Output of a DFT surrogate (not calculations).

With ML-r²SCAN+rVV10, we obtain for Ta2NbCrS8 (Pmm2) a shear modulus of 29 GPa.
With ML-r2SCAN meta-GGA, we obtain for the (311) facet of CeAlRu2Pt (F-43m) a workfunction of 3.6 eV.
With ML-r²SCAN+rVV10, we obtain for amorphous Ge0.13As0.02Te0.85 (remark: a learned potential made the glass) a mass density of 5.5 g/cc.
Calculations on an orthorhombic InI (010)/rhombohedral B (11-20) junction with ML-r²SCAN+rVV10 with HSE06 band edges yield a VBO (film − the substrate) of -0.7 eV.
With ML-r2SCAN meta-GGA, we obtain for In2HfF6 (P-3m1) a high-frequency dielectric constant ε_∞ of 3.6.
Calculations on amorphous AlSiOxNy (Al:Si = 58:42, O:N = 86:14) with ML-r²SCAN+rVV10 (remark: a learned potential made the glass) yield a formation energy of -2.8 eV/atom.
Calculations on the (001) surface of Sr5V4CrO16 (P21/m) with ML-r²SCAN+U yield a VBM depth below vacuum of 3.4 eV.
Calculations on NiTi4O8 (C2/m) with ML-HSE06 hybrid DFT yield an estimated band-gap energy of 0.4 eV.
With ML-r2SCAN meta-GGA, we obtain for CdGa39N40 (I-4) a compression modulus of 194 GPa.
With ML-r2SCAN meta-GGA, we obtain for the (02-27) facet of Y2ZnAl3 (R-3m) a workfunction of 3.5 eV.
With ML-r²SCAN+U, we obtain for the (110) facet of TaVF6 (P-1) (from the bulk band edges) a VBM depth below vacuum of 4.5 eV.
Calculations on Li3(CO3)(OH) (P31c) with ML-r²SCAN and r²SCAN+rVV10 yield a high-frequency dielectric constant ε_∞ of 2.3.
Calculations on amorphous Y0.41Si0.36Hf0.16La0.07O1.76 with ML-r2SCAN meta-GGA (remark: a learned potential made the glass) yield a low-frequency dielectric constant of 13.
Calculations on ZnBeGeO4 (Pbam) with ML-r2SCAN meta-GGA yield a hole effective mass of 2.2 mₑ.
Calculations on amorphous SiAlOxNy (Si:Al = 90:10, O:N = 70:30) with an ML model of a learned potential yield a mass density of 2.6 g/cc.
With ML-r2SCAN meta-GGA, we obtain for Lu7InFe7Co14Cu5 (P1) a compression modulus of 131 GPa.
Calculations on amorphous S27Te73 with ML-r²SCAN+D3 (remark: a learned potential made the glass) yield an estimated bandgap energy with band tails omitted of 0.9 eV.
With ML-r2SCAN meta-GGA, we obtain for RbLiSe2O7 (P-1) an estimated band-gap energy of 4.2 eV.
Calculations on Sr2Ca3Y4Mg4Pt4 (R3m) with ML-r2SCAN meta-GGA yield an estimated band-gap energy of 0.0 eV.
Calculations on Nb2AlC on a BAs (110) substrate with ML-r2SCAN meta-GGA yield a specific interface energy γ_i of 0.6 J/m2.
Calculations on Lu2ReIr3 (P6_3/mmc) with ML-r2SCAN meta-GGA yield a shear modulus of 92 GPa.
Calculations on Ba/Sc site exchange in BaScGe (P4_2/m) (charge: 0) with ML-r2SCAN meta-GGA yield an energy cost of swapping two nearby atoms of 1.9 eV.
Calculations on the Pt (110)/1L WSi2N4 contact with ML-r²SCAN+rVV10 with HSE06 band edges (remark: this method failed a lab check) yield a Schottky barrier height for electrons of 1.1 eV.
Calculations on Tb and B on each other's sites in TbB (Cmcm) (charge: 0) with ML-r2SCAN meta-GGA yield an energy cost of swapping two nearby atoms of 5.8 eV.
Calculations on GaAs/Al0.75Ga0.25As0.75Sb0.25 on GaAs(001) with ML-HSE06 with spin–orbit coupling (remark: this method failed a lab check) yield a CBO (second layer − the first layer) of 0.1 eV.
Calculations on the (110) facet of TaNiIn (F-43m) with an ML model of the study of adsorption in HSE06 (starting from r²SCAN's structures) yield a HSE06 adsorption energy of H2O of -1.0 eV.
With ML-r²SCAN+rVV10, we obtain for amorphous W0.14Te0.63Se0.23 (remark: a learned potential made the glass) a formation energy of 0.0 eV/atom.
Calculations on Pnma Cr3C(010) on Pnma SrH2(100) with ML-r²SCAN+rVV10 (remark: this method failed a lab check) yield an interface separation energy of 2.5 J/m2.
With ML-HSE06 with spin–orbit coupling, we obtain for the In0.75Al0.1875Ga0.0625As/In0.5625Al0.0625Ga0.375As0.625P0.375 heterojunction grown on InP(001) (remark: this method failed a lab check) a VBO (first layer − the second layer) of 0.1 eV.
Calculations on a cubic Au (111)/rhombohedral TlBiTe2 (01-12) stack with ML-r²SCAN+rVV10 with HSE06 band edges (remark: this method failed a lab check) yield a Schottky barrier height for electrons of -0.2 eV.
Calculations on Tl3Cu2O2Se8 (I-42d) with ML-HSE06 hybrid DFT yield an estimated band-gap energy of 0.0 eV.
Calculations on the (100) surface of K2MgB6O11 (C2/c) (from the bulk band edges) with ML-HSE06 hybrid DFT yield a VBM depth below vacuum of 7.3 eV.